formula & space group & system & functional & remark & result \\
\hline
Mo6Y35LaO72 & P1 & neutral Vac_{O} center, O-rich & ML-r2SCAN & - & E_f 3.91 eV \\
Be(0001) with a RbI(110) overlayer & - & - & ML-r2SCAN+rVV10 & this method failed a lab check & work of separation (WoS) 0.34 J/m^2 \\
ScBO3 & R-3c & - & ML-r2SCAN & without LO-TO splitting & top zone-centre optical mode 1232 1/cm \\
BeSe(100) with a TaB2(10-11) overlayer & - & - & ML-r2SCAN+rVV10 & this method failed a lab check & work of separation (WoS) 1.06 J/m^2 \\